ML-DFT (r2SCAN) gives SiO2/HfO2 (amorphous, oxide dipole layer with Ce/Gd = 50/50, Ce + Gd dose: 10.9×10¹⁴ atoms/cm²) (remark: a learned potential made the glass; this method failed a lab check; the HfO2 is largely crystalline) a threshold shift of -0.475 V. ML-DFT (r2SCAN) predicts that the a-SiO2/aluminum oxide/a-HfO2 heterostructure with an interlayer cation sheet density of 10.9×10¹⁴ cm⁻² (remark: a learned potential made the glass; this method failed a lab check; the HfO2 is largely crystalline) has a threshold shift of 0.200 V. ML-DFT (r2SCAN) predicts that SiO2/HfO2 (amorphous, oxide dipole layer with Ba/In = 50/50, Ba + In dose: 3.6×10¹⁴ atoms/cm²) (remark: a learned potential made the glass; this method failed a lab check; the HfO2 is largely crystalline) has a threshold shift of -0.909 V. ML-DFT (r2SCAN) predicts that amorphous SiO2/HfO2 with an oxide layer of 75% Pr and 25% Sc (remark: a learned potential made the glass; this method failed a lab check; the HfO2 is largely crystalline) has a threshold shift of -0.518 V.